Surrogate-model predictions

Pm-3m LuPd(111)/Fm-3m Rb2Se(111) junction
functional: surrogate r2SCAN+rVV10
remark: this method failed a lab check: work of separation
interfacial work of separation: 0.57 J m⁻²

P-3m1 PtSe2(0001)/P6/mmm NdGa2(0001) junction
functional: surrogate r2SCAN+rVV10
interfacial work of separation: 2.01 J m⁻²

I41md NbAs(001)/Fddd TiSi2(010) junction
functional: surrogate r2SCAN+rVV10
interfacial work of separation: 3.72 J m⁻²

Pm-3m YAg(110)/I41md TaP(103) junction
functional: surrogate r2SCAN+rVV10
interfacial work of separation: 2.5 J m⁻²